Estimates, from a fitted model

Columns: ML-estimated band gap [eV]; ML-estimated volume per atom [Å³]; ML-estimated highest optical phonon frequency [cm⁻¹]; ML-estimated thermal conductivity [W/(m K)]
Na₂HgSn₂Se₆: 2.0, 29.0, 270, 0.67
Cs3V5H24Se26: 1.5, 21.0, 2000, 0.88
KSnN: 1.4, 21.3, 560, 3.51
HgSb₂Se₄: 1.1, 27.2, 220, 0.61
Sr2ZnO2Br2: 3.6, 20.1, 470, 1.83
Pr₂ZnSe₄: 1.8, 25.6, 240, 1.15
ZnLiAsO₄: 4.9, 12.62, 890, 4.11
CuIn₀.₁Ga₀.₉S₁.₈₈Se₀.₁₂: 2.3, 19.22, 370, 3.42
Sr0.21Pb0.79Se: 0.70, 29.1, 100, 0.97
KTbS₁.₉Se₀.₁: 3.6, 26.2, 270, 2.72
CuAlS₀.₄₉Se₁.₅₁ (I-42d): 2.9, 20.7, 410, 2.30
GaI3O8.95S0.05: 4.0, 14.60, 880, 1.43
Mg₂AlAgSe₄: 2.9, 24.9, 360, 1.03
RbNb3Ir0.1Te1.9O12: 3.3, 15.07, 950, 1.38
Ce₃Fe₀.₁Ga₁.₆S₂.₁O₄.₉: 2.4, 16.60, 590, 2.76
K0.99Na0.01F: 10.5, 19.12, 210, 5.3